Estimates from a network trained on simulations for known or invented materials (not first-principles results):

ML-r2SCAN+rVV10 run on CsGdInTeSe5 (space group P21/c) finished: vibrational free energy (50 K) = 19.5 meV/atom